Q: What does ML-DFT-r2SCAN give for hexagonal YTaC₂ (No. 194)?
A: The estimated band-gap energy is 0.0 eV.

Task: estimate the ML-DFT-r2SCAN result for tetragonal MgZn₆ (No. 123).
Answer: estimated band-gap energy 0.0 eV